ML-r²SCAN predicts that monoclinic B24H26N4O6S2 [Cc, no. 9] has a r2SCAN Eg w/o SOC of 3.77 eV.

ML-r²SCAN gives trigonal LaI3 [P-31m, no. 162] a r2SCAN Eg w/o SOC of 2.85 eV.